Estimated by a model fitted to DFT

{"compound": "film of Ni3P(101) (I-4) on Cu(111) (Fm-3m)", "method": "ML-predicted r2SCAN+rVV10", "ideal work of separation (W_sep) [J/m²]": 3.23}
{"compound": "film of PtTe(0001) (R-3m) on Mg(0001) (P6_3/mmc)", "method": "ML-predicted r2SCAN+rVV10", "ideal work of separation (W_sep) [J/m²]": 0.96}
{"compound": "Fm-3m ScB12(110) on R-3m PtCoO2(0001)", "method": "ML-predicted r2SCAN+rVV10", "ideal work of separation (W_sep) [J/m²]": 5.8}
{"compound": "film of ZnGa2O4(100) (Fd-3m) on Ba2MgWO6(100) (Fm-3m)", "method": "ML-predicted r2SCAN+rVV10", "ideal work of separation (W_sep) [J/m²]": 1.84}
{"compound": "film of Er(0001) (P6_3/mmc) on K2PtCl6(111) (Fm-3m)", "method": "ML-predicted r2SCAN+rVV10", "remark": "this method failed a lab check: work of separation", "ideal work of separation (W_sep) [J/m²]": 2.26}
{"compound": "film of HfSi2(010) (Cmcm) on YSe(100) (Fm-3m)", "method": "ML-predicted r2SCAN+rVV10", "ideal work of separation (W_sep) [J/m²]": 1.99}
{"compound": "film of SrNb4O6(001) (P4/mmm) on Cu3Al(021) (Pmmn)", "method": "ML-predicted r2SCAN+rVV10", "ideal work of separation (W_sep) [J/m²]": 1.64}
{"compound": "film of ZrRh3(111) (Pm-3m) on SrPd5(0001) (P6/mmm)", "method": "ML-predicted r2SCAN+rVV10", "ideal work of separation (W_sep) [J/m²]": 4.11}
{"compound": "film of Zr3Te(110) (I-4) on Sr(10-11) (P6_3/mmc)", "method": "ML-predicted r2SCAN+rVV10", "ideal work of separation (W_sep) [J/m²]": 1.7}
{"compound": "film of ZnO2H2(001) (P2_12_12_1) on Ba2ZrS4(001) (I4/mmm)", "method": "ML-predicted r2SCAN+rVV10", "ideal work of separation (W_sep) [J/m²]": 1.29}
{"compound": "film of Pt(100) (Fm-3m) on Ni3C(11-23) (R-3c)", "method": "ML-predicted r2SCAN+rVV10", "ideal work of separation (W_sep) [J/m²]": 4.34}
{"compound": "Nb(110) bonded to Cu2O(111)", "method": "ML-predicted r2SCAN+rVV10", "remark": "this method failed a lab check: a work of adhesion's change between two substrates", "separation work [J/m²]": 3.17}